Machine-learning estimates, not calculations

compound  functional  remark  work of separation W_sep [J m⁻²]
tetragonal Ti5Se4(100) with a tetragonal NbTe4(100) overlayer  ML-predicted r2SCAN+rVV10  -  0.6
Bi(0001)–B2O3(01−11) interface  ML-predicted r2SCAN+rVV10  this method failed a lab check: a work of adhesion's change between two substrates  0.2
rhombohedral RbLaO2(10-14) with an orthorhombic Rb2Se3(010) overlayer  ML-predicted r2SCAN+rVV10  -  0.5
cubic Laves phase YNi2(110) with a cubic SrHg(100) overlayer  ML-predicted r2SCAN+rVV10  -  2.3
P63/mmc NbSe2(0001) on P-6m2 TaN(11-20)  ML-predicted r2SCAN+rVV10  -  2
Pm-3m VTc(110) on Pm-3m SmRh(110)  ML-predicted r2SCAN+rVV10  -  3.6
Au(001)–B-terminated VB2(0001) interface  ML-predicted r2SCAN+rVV10  this method has passed no lab check, and failed one on pairs that react  2.6
Nb(110) on NbSi2(11−21) (C40 structure)  ML-predicted r2SCAN+rVV10  this method has passed no lab check, and failed one on pairs that react  4.2
P63/mmc Co(0001) on P4/nmm LiOH(001)  ML-predicted r2SCAN+rVV10  this method failed a lab check: work of separation  0.3
C2/m CuAl(001) on Fm-3m Rh(100)  ML-predicted r2SCAN+rVV10  -  4.7
Sn(100)–ScB2(10−11) interface  ML-predicted r2SCAN+rVV10  this method has passed no lab check, and failed one on pairs that react  1.9
cubic HfW2(111) with a C15 LuIr2(111) overlayer  ML-predicted r2SCAN+rVV10  -  6.8
orthorhombic CaCl2(100) with a cubic SrMg(100) overlayer  ML-predicted r2SCAN+rVV10  this method failed a lab check: work of separation  0.4
rhombohedral Ga2O3(0001) with a hexagonal Be(0001) overlayer  ML-predicted r2SCAN+rVV10  this method failed a lab check: work of separation  1.2
monoclinic TiS3(10-1) with a tetragonal PdS(110) overlayer  ML-predicted r2SCAN+rVV10  -  0.6
Fm-3m Pt(100) on P6422 TaSi2(10-10)  ML-predicted r2SCAN+rVV10  -  5.2
orthorhombic BiVO4(010) with a δ-Ni2Si(100) overlayer  ML-predicted r2SCAN+rVV10  this method failed a lab check: work of separation  1.4
P21/c Co2Al9(001) on P-3m1 SnS2(0001)  ML-predicted r2SCAN+rVV10  this method failed a lab check: work of separation  1.9
cubic YbHg(110) with a tetragonal Ti3Ge(110) overlayer  ML-predicted r2SCAN+rVV10  -  2.2
R-3c Ti2O3(11-20) on Pm-3m TbHg(111)  ML-predicted r2SCAN+rVV10  -  2.3
Ta(110)–CoSi(110) interface  ML-predicted r2SCAN+rVV10  this method has passed no lab check, and failed one on pairs that react  4.2
cubic SrMg(111) with a WC-type ZrTe(10-11) overlayer  ML-predicted r2SCAN+rVV10  -  1.7
P63/mmc Ti3SiC2(10-12) on P42/ncm AuI(001)  ML-predicted r2SCAN+rVV10  this method failed a lab check: work of separation  0.7
Pnnm RuSb2(110) on R-3c LaAlO3(11-20)  ML-predicted r2SCAN+rVV10  -  0.7